Machine-learning estimates, not calculations

Formula & Space group & System & Theory & E_bind for Fermi energy at the conduction band edge (energy cost of separating the pair) [eV] \\
\hline
4H-SiC & P63mc & Na on C's site next to vanadium (V, which isn't a vacancy) on Si's site & ML-DFT-HSE06 & 0.45 \\